Machine-learning estimates, not calculations

When the Ba₂PCl (0001) [R3̄m]/KNdTe₂ (0001) [R3̄m] interface is calculated with ML-r2SCAN+rVV10, the W_sep is 0.3 J/m2.